Machine-learning estimates, not calculations

[surrogate r2SCAN+rVV10] cubic NiAl(111) on top of cubic GaAs(111)B (remark: this method failed a lab check: work of separation): interfacial work of separation = 2.61 J m-2
[surrogate r2SCAN+rVV10] cubic Ir2P(110) on top of orthorhombic InS(010) (remark: this method failed a lab check: work of separation): interfacial work of separation = 1.79 J m-2
[surrogate r2SCAN+rVV10] tetragonal MnPd(110) on top of tetragonal GeO2(100) (remark: this method failed a lab check: work of separation): interfacial work of separation = 1.55 J m-2
[surrogate r2SCAN+rVV10] rhombohedral Ni3Se2(10-11) on top of cubic AlAs(110) (remark: this method failed a lab check: work of separation): interfacial work of separation = 0.75 J m-2
[surrogate r2SCAN+rVV10] orthorhombic CdP2(100) on top of orthorhombic BiGaO3(001): interfacial work of separation = 0.92 J m-2
[surrogate r2SCAN+rVV10] tetragonal YPO4(110) on top of orthorhombic Ca2SnO4(010): interfacial work of separation = 0.96 J m-2
[surrogate r2SCAN+rVV10] Fm-3m Ag(100) on R-3m KErTe2(10-11) (remark: this method failed a lab check: work of separation): interfacial work of separation = 0.61 J m-2
[surrogate r2SCAN+rVV10] W(100) (Im-3m) on top of cubic Ti3InN(111): interfacial work of separation = 4.73 J m-2
[surrogate r2SCAN+rVV10] cubic TiC(100) on top of cubic Co(111): interfacial work of separation = 3.33 J m-2
[surrogate r2SCAN+rVV10] Pnma CaTiO3(100) on I41/a AgTcO4(001): interfacial work of separation = 0.9 J m-2
[surrogate r2SCAN+rVV10] monoclinic Ni3Sn4(100) on top of hexagonal GaS(0001) (remark: this method failed a lab check: work of separation): interfacial work of separation = 0.97 J m-2
[surrogate r2SCAN+rVV10] cubic PdGa(110) on top of orthorhombic Ag2GeO3(001) (remark: this method failed a lab check: work of separation): interfacial work of separation = 2.25 J m-2
[surrogate r2SCAN+rVV10] I4/mmm La2BiO2(101) on P63mc ZnO(11-20) (remark: this method failed a lab check: work of separation): interfacial work of separation = 1.32 J m-2
[surrogate r2SCAN+rVV10] orthorhombic YGe(010) on top of cubic NdZn(100): interfacial work of separation = 2.34 J m-2
[surrogate r2SCAN+rVV10] trigonal Ag2F(10-10) on top of cubic FeSi(110) (remark: this method failed a lab check: work of separation): interfacial work of separation = 2.09 J m-2
[surrogate r2SCAN+rVV10] tetragonal Zr5Te4(100) on top of cubic Al(110): interfacial work of separation = 0.7 J m-2
[surrogate r2SCAN+rVV10] orthorhombic CaBr2(100) on top of monoclinic YTaO4(11-1): interfacial work of separation = 0.54 J m-2
[surrogate r2SCAN+rVV10] rhombohedral Ni3C(10-14) on top of cubic Cs(100): interfacial work of separation = 1.13 J m-2
[surrogate r2SCAN+rVV10] monoclinic Ni3Sn4(100) on top of orthorhombic TlF(100) (remark: this method failed a lab check: work of separation): interfacial work of separation = 0.8 J m-2
[surrogate r2SCAN+rVV10] Pmmn Ag3Sn(100) on Im-3m W(111): interfacial work of separation = 3.04 J m-2
[surrogate r2SCAN+rVV10] cubic ThN(100) on top of orthorhombic SrZrO3(010) (remark: this method failed a lab check: work of separation): interfacial work of separation = 1.55 J m-2
[surrogate r2SCAN+rVV10] hexagonal PdTe(10-10) on top of cubic Na(100): interfacial work of separation = 1.38 J m-2
[surrogate r2SCAN+rVV10] hexagonal Ta2GaC(0001) on top of orthorhombic V2MoO8(010) (remark: this method failed a lab check: work of separation): interfacial work of separation = 4.13 J m-2
[surrogate r2SCAN+rVV10] Si3N4(10−10) (β-silicon nitride structure)/Cu(111) interface (remark: this method failed its lab check): interfacial work of separation = 2.07 J m-2